# Predictions of a model fitted to DFT for known or invented materials (not first-principles results)

ML-r2SCAN+rVV10 run on CoAs2 (C2/m) finished: Re εr at 633 nm wavelength = 20.2